Surrogate-model predictions

Calculations on a cubic Na₂S(110)/tetragonal CuGaSe₂(110) stack with ML-r2SCAN+rVV10 yield a work of separation W_sep of 0.64 J m-2. With ML-r2SCAN+rVV10, we obtain for a tetragonal V₈N(100)/cubic LuS(100) stack a work of separation W_sep of 2.59 J m-2. Calculations on Fm-3m Al(100) on Fm-3m Ca(100) with ML-r2SCAN+rVV10 yield a work of separation W_sep of 1.68 J m-2. Calculations on a cubic AlAs(100)/rhombohedral SrCN₂(011̄2) stack with ML-r2SCAN+rVV10 yield a work of separation W_sep of 1.09 J m-2. Calculations on Pm-3m NbO(110) on R-3m CuInO2(01-12) with ML-r2SCAN+rVV10 (remark: this method failed a lab check: work of separation) yield a work of separation W_sep of 1.77 J m-2. With ML-r2SCAN+rVV10, we obtain for a trigonal Nd₂O₂S(0001)/cubic RbBr(100) stack a work of separation W_sep of 0.37 J m-2.